tetragonal As4Nb3Te3V5(1110) (I-4m2) / ML-r2SCAN meta-GGA / work function 4.2 eV
Ga0.1875In0.8125As/GaSb0.6875As0.3125 interface, strained to InP (001) / ML-HSE06 with spin–orbit coupling (remark: this method failed a lab check) / hole barrier from the first layer into the second -0.5 eV